Calculated results with some random noise added

α-GaN, Cd_Ga-V_Ga complex
functional: approximate HSE06
remark: Cd_Ga–v_Ga(+1) can rearrange into a lower defect; the host may rearrange around Cd_Ga–v_Ga(+1); Cd_Ga–v_Ga(0) can rearrange into a lower defect; the host may rearrange around Cd_Ga–v_Ga(0); Cd_Ga–v_Ga can rearrange into a lower defect
thermodynamic charge transition level (+1/0) from the valence band: 1.57 eV

SiO2 [P3221], interstitial Pt in charge state +2, α-quartz
functional: approximate r2SCAN
migration enthalpy (along [0 0 1]): 0.8 eV

orthorhombic Si2N2O, N substituting for O as a nearest neighbour of substitutional Al on the Si site
functional: approximate HSE06
transition level for -1/-2 relative to the VBM: 3.34 eV

monoclinic ZrO2, Sr on the Zr site beside Cl substituting for O
functional: approximate HSE06
transition level above valence band (+4/+3): 0.19 eV

zinc-blende InP, C_P substitutional defect paired with the Se-on-P substitution at nearest-neighbour distance
functional: approximate HSE06
binding energy with pair and constituents neutral: 1.49 eV

bixbyite In2O3, Zn occupying one In site paired with Ge at a site normally held by In at nearest-neighbour distance
functional: approximate HSE06
binding energy (positive if they attract) (between neutral defects): 2.91 eV

c-BN, C on N's site next to O on N's site
functional: approximate HSE06
binding energy (positive if they attract) (between neutral defects): 5.34 eV

In0.5Ga0.5As, with In and Ga in alternate (001) planes (the real alloy is mostly random), Sn substituting for In paired with Sn in place of one In atom
functional: approximate HSE06
remark: Sn_In–Sn_In(+2) can rearrange into a lower defect
neutral complex dissociation energy: -0.64 eV

HfO2 [Pca21], F on the O sublattice next to a vacant O site
functional: approximate HSE06
depth of the +1/0 level below the CBM: 1.55 eV

BAs [F-43m], migration of interstitial Zn, zinc-blende, charge +2
functional: approximate HSE06
rate-limiting migration barrier (in all three dimensions): 2.23 eV

cubic Y2O3, Zr_Y-V_O pair
functional: approximate HSE06
transition level below conduction band (0/-1): 0.22 eV

MgO [Fm-3m], Pd on interstitial sites carrying total charge 0, rock-salt
functional: approximate r2SCAN
migration barrier (in all three dimensions): 0.39 eV

HfSiO4 [I41/amd], titanium in place of one hafnium atom next to yttrium on the hafnium site
functional: approximate HSE06
equilibrium binding energy at the valence band's top: 0.55 eV

HfZrO4 [Pc], C on O's site next to La on Hf's site, an ordered alloy
functional: approximate HSE06
remark: the host may rearrange around C_O–La_Hf(+5); C_O–La_Hf(+5) may not be converged; the host may rearrange around C_O(+6); C_O(+6) may not be converged
pair binding energy at total charge +5: 1.31 eV

ZrSiO4 [I41/amd], Al_Si-F_O complex
functional: approximate HSE06
complex binding energy with E_F at mid-gap: 1.1 eV

α-SnO [P4/nmm], F substituting for O immediately neighbouring a single Y atom replacing Sn
functional: approximate HSE06
remark: F_O–Y_Sn(0) has rearranged away from the named sites
binding energy with pair and constituents neutral: 0.35 eV